Estimates for ideal, clean interfaces

surrogate r²SCAN+rVV10 gives the Pb (001)/HfN (110) interface (remark: this method has passed no lab check, and failed one on pairs that react) a work of separation of 1.92 J/m².

surrogate r²SCAN+rVV10 predicts that the cubic YbHg (110)/tetragonal Nb5Si3 (110) interface has a work of separation of 2.66 J/m².

surrogate r²SCAN+rVV10 predicts that C2/m Ni3Sn4(001) on Pnma Sb2Se3(100) (remark: this method failed a lab check: work of separation) has a work of separation of 0.73 J/m².

surrogate r²SCAN+rVV10 gives the tetragonal MoO2 (100)/hexagonal Re (0001) interface a work of separation of 3.29 J/m².

surrogate r²SCAN+rVV10 gives the tetragonal VNi3 (001)/body-centered cubic V (111) interface a work of separation of 5.13 J/m².

surrogate r²SCAN+rVV10 predicts that P4/mmm PdHg(101) on P63/mmc Hf(0001) has a work of separation of 3.51 J/m².

surrogate r²SCAN+rVV10 predicts that Fd-3m LuIr2(110) on Fm-3m Al(111) has a work of separation of 4.15 J/m².

surrogate r²SCAN+rVV10 gives P6/mmm MgB2(10-11) on Fm-3m ScN(100) (remark: this method failed a lab check: work of separation) a work of separation of 1.34 J/m².

surrogate r²SCAN+rVV10 gives the cubic CdS (110)/orthorhombic YCuS2 (100) interface a work of separation of 0.44 J/m².

surrogate r²SCAN+rVV10 predicts that the cubic Si (111)/cubic AlP (111)A interface has a work of separation of 1.84 J/m².

surrogate r²SCAN+rVV10 predicts that I4/m Ba2CaWO6(112) on P-3m1 La2O3(0001) has a work of separation of 1.39 J/m².

surrogate r²SCAN+rVV10 gives the cubic TiN (100)/cubic Fe (110) interface a work of separation of 2.66 J/m².